Surrogate-model predictions

| Crystal | Theory | Work of separation [J/m²] |
|---|---|---|
| I-42d CuInSe2(110) on Fm-3m PbF2(110) | ML-predicted r2SCAN+rVV10 | 0.63 |